Estimates, from a fitted model

# ML-estimated melting point [kelvins]; ML-estimated bulk modulus [GPa]; ML-estimated thermal conductivity κ [W/(m K)]
As3TmZn3 is 1440 65 2.75
K₂Y is 609 7.3 29.6
CeNa₈S₆ (R3̄, #148) is 1250 33.3 1.96
CsI₅Sn₂ is 645 12.0 0.368
Fe4Sb3 is 1201 73 4.66
Ga₁₃Lu is 623 68 28.8
BaBi₂ is 1126 36.5 6.3
Fe₃S₈ is 1180 94 7.5